Learned estimates of DFT results for real and hypothetical materials (not simulated directly).

Ba3YScS6 [R-3c] (at 300 K) was studied in ML-r²SCAN+rVV10, where its median lifetime of the phonons responsible for heat conduction equals 11.6 ps.
Al5H2S5O3 [C2/m] (at 300 K) was studied in ML-DFT (r2SCAN), where its median lifetime of the phonons responsible for heat conduction equals 8.8 ps.
Within ML-r²SCAN+rVV10, Rb2Mg3Te4 [Ibam] (at 300 K) is found to have a median lifetime of the phonons responsible for heat conduction of 6.6 ps.
samarium oxymolybdate [P42/mnm] (at 300 K) was studied in ML-DFT (r2SCAN), where its median lifetime of the phonons responsible for heat conduction equals 5.7 ps.
Within ML-DFT (r2SCAN), GaLa2N3 [Cc] (at 300 K) is found to have a median lifetime of the phonons responsible for heat conduction of 9.6 ps.
Within ML-r²SCAN+U, MnAl4O8 [C2/m] (at 300 K) is found to have a median lifetime of the phonons responsible for heat conduction of 11.1 ps.
BaMoF5 [P212121] (at 300 K) was studied in ML-r²SCAN+U, where its median lifetime of the phonons responsible for heat conduction equals 4.4 ps.
Within ML-DFT (r2SCAN), CsRb3Sr2Th2O8 [P63/mmc] (at 300 K) is found to have a median lifetime of the phonons responsible for heat conduction of 6.1 ps.